Neural-network predictions for possibly hypothetical materials.

* N$_2$H$_6$Br$_3$O$_2$Ta [P$\bar{1}$, no. 2]: ML-r2SCAN+rVV10 CBM effective mass 5.2 m₀
* KCaYBr6 [P-31c]: ML-r2SCAN+rVV10 CBM effective mass 6.4 m₀
* CaHIr2F8 [P-1]: ML-r2SCAN+U CBM effective mass 12.1 m₀
* RbMg$_4$P$_3$ [R$\bar{3}$m, no. 166]: ML-r2SCAN+rVV10 CBM effective mass 0.40 m₀
* YTa$_3$O$_9$ [P2$_1$/m, no. 11]: ML-DFT (r2SCAN) CBM effective mass 1.10 m₀
* W$_3$PbS$_8$ [P$\bar{6}$m2, no. 187]: ML-r2SCAN+rVV10 CBM effective mass 0.61 m₀
* MgAu2S2 [P3121]: ML-r2SCAN+rVV10 CBM effective mass 0.41 m₀
* Tl(NH$_3$)$_2$Br [C2/c, no. 15]: ML-r2SCAN+rVV10 CBM effective mass 0.77 m₀
* In$_3$Ga$_2$I$_3$Br$_2$O$_{10}$F$_{10}$ [P$\bar{1}$, no. 2]: ML-DFT (r2SCAN) CBM effective mass 3.4 m₀
* RbNpO$_2$(BaO$_3$) [P6$_3$/mmc, no. 194]: ML-DFT (r2SCAN) CBM effective mass 24.3 m₀
* Li$_2$CaZn$_2$O$_5$ [R3, no. 146]: ML-r2SCAN+U CBM effective mass 0.67 m₀
* C$_{12}$H$_{17}$MnN$_3$ [P$\bar{1}$, no. 2]: ML-r2SCAN+rVV10 CBM effective mass 6.4 m₀